* Hf₃Sc₄Nb₅N₁₂ (Fm3̄m, no. 225): ML-r2SCAN bulk elastic modulus 274 GPa
* SrTe2O4 (Pbcm), N on O's site: ML-HSE06 (remark: further charges may be stable) (0/−) level relative to the valence band maximum 1.04 eV
* Ti(0001) on Sb₂Te₃(0001): ML-r2SCAN+rVV10 (remark: this method failed a lab check) interfacial work of separation 2.25 J/m^2
* junction between AlAs₀.₃₁₂₅Sb₀.₆₈₇₅ and GaP₀.₁₂₅Sb₀.₈₇₅, pseudomorphic on In₀.₈₇₅Al₀.₁₂₅As(110): ML-HSE06 + SOC (remark: this method failed a lab check) conduction band offset of GaP₀.₁₂₅Sb₀.₈₇₅ with respect to AlAs₀.₃₁₂₅Sb₀.₆₈₇₅ -0.30 eV
* NaPrS₂ (P3̄m1, no. 164): ML-r2SCAN static dielectric constant ε_0 13.7
* a-In₀.₃₇Ga₀.₃₂Sn₀.₃₁O₁.₆₅: ML-r2SCAN+rVV10 (remark: a learned potential made the glass) dens. 6.36 g/cm³
* Mo, In at infinite dilution: ML-r2SCAN ΔH_sol (elemental solute reference) 0.84 eV
* junction between Ba₀.₅Pb₀.₅TiO₃ and BaTiO₃, pseudomorphic on Bi₀.₅Y₀.₅Al₀.₂₅Ga₀.₇₅O₃(001): an ML model of a dielectric-dependent hybrid + SOC (remark: this method failed a lab check) conduction band offset of BaTiO₃ with respect to Ba₀.₅Pb₀.₅TiO₃ 0.03 eV
* Pm₂Ni₃RuGe₄ (P4̄m2, no. 115), V_{Ge}⁰ defect, germanium chemical potential at its upper limit: ML-r2SCAN defect formation enthalpy ΔH_f 2.27 eV
* Sr2BiHfO6 (I4/m): ML-r2SCAN heat of formation -2.75 eV atom⁻¹
* Sr5Mg5P4I8 (C2), (010) surface: ML-r2SCAN+rVV10 surface energy 0.47 J/m^2
* junction between In₀.₅₆₂₅Al₀.₄₃₇₅As and AlAs₀.₆₂₅Sb₀.₃₇₅, pseudomorphic on In₀.₃₇₅Al₀.₆₂₅As(001): ML-HSE06 + SOC (remark: this method failed a lab check) valence band offset of In₀.₅₆₂₅Al₀.₄₃₇₅As with respect to AlAs₀.₆₂₅Sb₀.₃₇₅ -0.15 eV
* Ba-doped Mo at 500 K: ML-r2SCAN ΔG_seg at grain boundaries -2.56 eV
* (111)-oriented LaNbAs surface (Pnma, no. 62): an ML model of the study of adsorption in HSE06 (starting from r2SCAN's structures) N adsorption energy (HSE06) -2.65 eV
* LaCuS₂ (P2₁/c, no. 14), Se_{S} defect, at the defect's most favorable μ limit: ML-r2SCAN with HSE06 band edges (remark: further charges may be stable) E_form (E_F at midgap) 0.23 eV
* Ac2Tl7In7GeBr23 (P21/c): ML-HSE06+D3 estimated E_gap 2.28 eV
* monolayer ZrSe2 on Ir(111): ML-r2SCAN+rVV10 with HSE06 band edges (remark: this method failed a lab check) n-SBH 0.47 eV
* CaMgAl₄ (F4̄3m, no. 216): ML-r2SCAN estimated E_gap 0.00 eV
* (101̄1)-oriented NaNdS₂ surface (R3̄m, no. 166), from the bulk band edges: ML-HSE06 (remark: 4f levels left out) valence band maximum below the vacuum level 5.75 eV
* Ir(110) on SrBi₂Ta₂O₉(100): ML-r2SCAN+rVV10 (remark: this method failed a lab check) interfacial work of separation 2.12 J/m^2
* I4/mmm BaO2(001) on Ibam Ba2ZnBi2(010): ML-r2SCAN+rVV10 with HSE06 band edges valence band offset of BaO₂ with respect to Ba₂ZnBi₂ -3.05 eV
* amorphous magnesium tin oxynitride (Sn/(Mg+Sn) = 0.34, N/(N+O) = 0.49): ML-r2SCAN+rVV10 (remark: a learned potential made the glass) elastic modulus (E) 125 GPa
* FrCuF₃ (I4/mcm, no. 140): ML-r2SCAN estimated E_gap 1.45 eV
* Al(111)/ZnGa₂S₄(100) Schottky contact: ML-r2SCAN+rVV10 with HSE06 band edges (remark: this method failed a lab check) n-SBH 1.44 eV